ML-r2SCAN+rVV10 gives AtLi (F-43m, #216) (absolute temperature 300 K) a lattice contribution to thermal conductivity in the isotopically pure limit of 2.9 W/(m·K).
ML-r²SCAN gives CdO3Ti (R-3, #148) an isotropic average of the lattice thermal conductivity tensor at 300 K without isotopic disorder (phonon Boltzmann equation, r2SCAN meta-GGA) of 6 W/(m·K).
ML-r²SCAN gives AlMg2NO2 (I4/mmm, #139) an isotropic average of the lattice thermal conductivity tensor at 300 K without isotopic disorder (phonon Boltzmann equation, r2SCAN meta-GGA) of 33 W/(m·K).
ML-r²SCAN gives BaHfPdSe3 (Cmcm, #63) (absolute temperature 300 K) a lattice contribution to thermal conductivity in the isotopically pure limit of 1.4 W/(m·K).
ML-r²SCAN predicts that Lu2Te3 (Fddd, #70) (absolute temperature 300 K) has a lattice contribution to thermal conductivity in the isotopically pure limit of 2.5 W/(m·K).
ML-r²SCAN gives BBa2BrO3 (P-3m1, #164) (absolute temperature 300 K) a lattice contribution to thermal conductivity in the isotopically pure limit of 1.7 W/(m·K).
ML-r2SCAN+U gives La7MnV7FeF46 (Fm-3m) (at 300 K) a lattice contribution to thermal conductivity in the isotopically pure limit of 1.9 W/(m·K).
ML-r²SCAN predicts that AcO6Sc3 (Cmc21, #36) (absolute temperature 300 K) has a lattice contribution to thermal conductivity in the isotopically pure limit of 2.9 W/(m·K).
ML-r²SCAN predicts that HoNaO4Si (Pnma, #62) (absolute temperature 300 K) has a lattice contribution to thermal conductivity in the isotopically pure limit of 5 W/(m·K).
ML-r²SCAN predicts that AgCsFrNiO4 (Cmc21, #36) has an isotropic average of the lattice thermal conductivity tensor at 300 K without isotopic disorder (phonon Boltzmann equation, r2SCAN meta-GGA) of 1.5 W/(m·K).
ML-r2SCAN+U predicts that Bi2ClDyO4 (P4/mmm, #123) (absolute temperature 300 K) has a lattice contribution to thermal conductivity in the isotopically pure limit of 7 W/(m·K).
ML-r²SCAN gives AgHfSe3Tl (Cmcm, #63) an isotropic average of the lattice thermal conductivity tensor at 300 K without isotopic disorder (phonon Boltzmann equation, r2SCAN meta-GGA) of 0.7 W/(m·K).
ML-r2SCAN+rVV10 predicts that Cl6GeInRb (P21, #4) (absolute temperature 300 K) has a lattice contribution to thermal conductivity in the isotopically pure limit of 0.3 W/(m·K).
ML-r²SCAN predicts that Ag2BaF2S2Sr (P4mm, #99) (absolute temperature 300 K) has a lattice contribution to thermal conductivity in the isotopically pure limit of 1.1 W/(m·K).
ML-r²SCAN predicts that MnS8Sc4Zn (R3m, #160) (absolute temperature 300 K) has a lattice contribution to thermal conductivity in the isotopically pure limit of 5 W/(m·K).
ML-r²SCAN gives Al2Te3 (Cmc21, #36) (absolute temperature 300 K) a lattice contribution to thermal conductivity in the isotopically pure limit of 4 W/(m·K).